Neither calculated nor measured, every value below is a machine-learned model's estimate of what the named method would find. Some random noise has been added.

For Ti2N(111) coated with Mg(0001), with H at 6.2 atoms per nm² at the boundary (remark: this method has passed no lab check, and failed one on pairs that react), the ML-estimated r2SCAN+rVV10 work of separation is about 1.3 J m-2.
ML-estimated r2SCAN+rVV10 | the interface between CuAu(101) and ZnF2(110) containing C impurities at 6.5e14 cm⁻² (remark: this method failed a lab check: a work of adhesion's change between two substrates) | relaxed interfacial work of separation | 0.7 J m-2
The work of separation (relaxed separated slabs minus the joined interface, per unit area, with the impurity on its preferred side) for the NiAl(110)/Ti2N(110) boundary decorated with a sheet density of 9.5e14 H atoms per cm² (remark: this method has passed no lab check, and failed one on pairs that react), according to ML-estimated r2SCAN+rVV10, is 1.6 J m-2.
If ML-estimated r2SCAN+rVV10 is used for LiF(110) covered first with P at 9.9 atoms per nm² and then with Cu(111) (remark: this method failed a lab check: a work of adhesion's change between two substrates), the resulting relaxed interfacial work of separation is 0.4 J m-2.
For the TiN(001)/Ti-terminated Ti2AlC(0001) junction incorporating S at 1/4 monolayer coverage (remark: not checked against measurements), the relaxed separation work (lower of the values for leaving the impurity on the film or on the substrate) at the ML-estimated r²SCAN level of theory is about 0.4 J m-2.
